Output of a DFT surrogate for known or invented materials.

compound & symmetry & functional & remark & estimated band gap [eV] \\
\hline
monoclinic methylammonium hexafluorosilicate & No. 15 & ML-HSE06 & - & 9.30 \\
triclinic Np$_{2}$SnS$_{3}$ & No. 2 & ML-DD-r2SCANH with spin-orbit coupling & - & 0.87 \\
Pm3TlSnICl11 & P-1 & ML-HSE06 & 4f levels left out & 3.97 \\
NaNiF5 & P212121 & ML-HSE06 & - & 3.49 \\
monoclinic MgBe$_{4}$TeSe$_{4}$ & No. 4 & ML-evGW0 & - & 4.67 \\
triclinic Ge$_{13}$H$_{17}$ScOS & No. 2 & ML-HSE06 & - & 2.30 \\
monoclinic magnesium tetrafluoroborate & No. 15 & ML-HSE06 & - & 10.32 \\
Eu2FeBr6 & C2/m & ML-HSE06 & - & 2.58 \\
monoclinic TlBiPa$_{2}$O$_{8}$ & No. 9 & ML-HSE06 & - & 2.95 \\
NaLiMgS2 & P3m1 & ML-HSE06 & - & 4.06 \\
orthorhombic Li$_{5}$NbS$_{4}$Cl$_{2}$ & No. 38 & ML-HSE06 & - & 3.07 \\
monoclinic Ce$_{4}$Cd$_{3}$Ag$_{2}$Br$_{26}$ & No. 12 & ML-HSE06 & - & 1.05 \\
monoclinic RhBiAs$_{2}$ & No. 12 & ML-HSE06 & - & 0.00 \\
cubic TaTcCoGa & No. 216 & ML-HSE06 & - & 0.33 \\
trigonal KLuMg$_{6}$Se$_{2}$S$_{6}$ & No. 164 & ML-HSE06 & - & 3.15 \\
cubic YRh$_{6}$SnP & No. 216 & ML-HSE06 & - & 0.00 \\